Estimates, from a fitted model

% intermetallic EuHgPt2: ML-estimated Debye θ = 171 K